# A fitted model's guesses for real and hypothetical materials (not simulated directly)

Calculations on an interstitial H atom in Cu2BaO2 (space group I4_1/amd) (at the chemical potential limit most favorable to the defect) with ML-r2SCAN with HSE06 band edges (remark: further charges may be stable) yield a formation energy with Fermi level at valence band top (charge -1) of 4.3 eV. Calculations on O on S's site in Nb2PS10 (space group P21212) (in the growth that favours it most) with ML-r2SCAN+rVV10 with HSE06 band edges (remark: further charges may be stable) yield a formation energy with Fermi level at valence band top (charge -1) of 2.8 eV. Calculations on an interstitial H atom in In4HgP4S (space group R3m) (at the chemical potential limit most favorable to the defect) with ML-r2SCAN+rVV10 with HSE06 band edges (remark: further charges may be stable) yield a formation energy with Fermi level at valence band top (charge -1) of 3.1 eV. Calculations on S on As's site in BeGa2AsS2 (space group I-4m2) (in the growth that favours it most) with ML-r2SCAN with HSE06 band edges (remark: further charges may be stable) yield a formation energy with Fermi level at valence band top (charge -1) of 2.7 eV. With ML-r2SCAN with HSE06 band edges, we obtain for a N substitutional on S in ordered Mg0.75Hg0.25S (space group P-43m) (at the chemical potential limit most favorable to the defect) (remark: further charges may be stable) a formation energy with Fermi level at valence band top (charge -1) of 5.2 eV. Calculations on Sn on the P site in SnCdP2 (space group Pna2_1) (at the chemical potential limit most favorable to the defect) with ML-r2SCAN with HSE06 band edges (remark: further charges may be stable) yield a formation energy with Fermi level at valence band top (charge -1) of 2.2 eV. Calculations on interstitial H in La3CaGaS7 (space group P63) (in the growth that favours it most) with ML-r2SCAN with HSE06 band edges (remark: further charges may be stable) yield a formation energy with Fermi level at valence band top (charge -1) of 3.6 eV. With ML-r2SCAN with HSE06 band edges, we obtain for Sr on Bi's site in Sr2Bi2O2S3 (space group C2/m) (in the growth that favours it most) (remark: further charges may be stable) a formation energy with Fermi level at valence band top (charge -1) of 1.2 eV. Calculations on a Mg substitutional on In in ordered In0.5Al0.5Sb (space group I-42d) (at the chemical potential limit most favorable to the defect) with ML-r2SCAN+rVV10 with HSE06 band edges (remark: further charges may be stable) yield a formation energy with Fermi level at valence band top (charge -1) of 0.8 eV. Calculations on a Be substitutional on B in Rh2BaB4O10 (space group P2_1/c) (at the chemical potential limit most favorable to the defect) with ML-r2SCAN with HSE06 band edges (remark: further charges may be stable) yield a formation energy with Fermi level at valence band top (charge -1) of 1.9 eV. With ML-r2SCAN with HSE06 band edges, we obtain for a Rb vacancy in RbZn2BO3Br2 (space group R32) (at the chemical potential limit most favorable to the defect) (remark: further charges may be stable) a formation energy with Fermi level at valence band top (charge -1) of 2.9 eV. With ML-r2SCAN+rVV10 with HSE06 band edges, we obtain for an Ag substitutional on Zn in ZnCa4Te5 (space group R3m) (at the chemical potential limit most favorable to the defect) (remark: further charges may be stable) a formation energy with Fermi level at valence band top (charge -1) of 1.3 eV. With ML-r2SCAN with HSE06 band edges, we obtain for an Y substitutional on Hf in HfKS2F (space group P2_1/m) (at the chemical potential limit most favorable to the defect) (remark: further charges may be stable) a formation energy with Fermi level at valence band top (charge -1) of 2.0 eV. With ML-r2SCAN with HSE06 band edges, we obtain for a F substitutional on S in Hg2AgBS4 (space group Pmn2_1) (at the chemical potential limit most favorable to the defect) (remark: further charges may be stable) a formation energy with Fermi level at valence band top (charge -1) of 2.5 eV. Calculations on a Pt substitutional on In in In2O3 (space group Ia-3) (at the chemical potential limit most favorable to the defect) with ML-r2SCAN with HSE06 band edges (remark: further charges may be stable) yield a formation energy with Fermi level at valence band top (charge -1) of 3.9 eV. Calculations on a F substitutional on O in Sn3O4 (space group P2_1/c) (at the chemical potential limit most favorable to the defect) with ML-r2SCAN+rVV10 with HSE06 band edges (remark: further charges may be stable) yield a formation energy with Fermi level at valence band top (charge -1) of 3.3 eV. Calculations on N on P's site in GaP3N6 (space group P6/mmm) (in the growth that favours it most) with ML-r2SCAN+rVV10 with HSE06 band edges (remark: further charges may be stable) yield a formation energy with Fermi level at valence band top (charge -1) of 9.6 eV. Calculations on Eu on Sb's site in Sb2Se3 (space group Pnma) (in the growth that favours it most) with ML-r2SCAN+rVV10 with HSE06 band edges (remark: further charges may be stable) yield a formation energy with Fermi level at valence band top (charge -1) of 1.1 eV. Calculations on a Si substitutional on Al in ordered Ga0.5Al0.5P (space group P-4m2) (at the chemical potential limit most favorable to the defect) with ML-r2SCAN with HSE06 band edges (remark: further charges may be stable) yield a formation energy with Fermi level at valence band top (charge -1) of 3.8 eV. With ML-r2SCAN+rVV10 with HSE06 band edges, we obtain for an Al substitutional on Mg in InMg2AgSe4 (space group I-42m) (at the chemical potential limit most favorable to the defect) (remark: further charges may be stable) a formation energy with Fermi level at valence band top (charge -1) of 4.0 eV. With ML-r2SCAN with HSE06 band edges, we obtain for a F substitutional on O in Sn3Ba4O10 (space group I4/mmm) (at the chemical potential limit most favorable to the defect) (remark: further charges may be stable) a formation energy with Fermi level at valence band top (charge -1) of 4.8 eV. Calculations on an Al substitutional on Mg in AgMgAcP2 (space group P3m1) (at the chemical potential limit most favorable to the defect) with ML-r2SCAN with HSE06 band edges (remark: further charges may be stable) yield a formation energy with Fermi level at valence band top (charge -1) of 3.1 eV. Calculations on Si on the Al site in Al2Sr3Si3O12 (space group Ia-3d) (at the chemical potential limit most favorable to the defect) with ML-r2SCAN with HSE06 band edges (remark: further charges may be stable) yield a formation energy with Fermi level at valence band top (charge -1) of 9.6 eV. With ML-r2SCAN with HSE06 band edges, we obtain for N on S's site in Ag2SnGeS4 (space group Pmn21) (in the growth that favours it most) (remark: further charges may be stable) a formation energy with Fermi level at valence band top (charge -1) of 3.4 eV.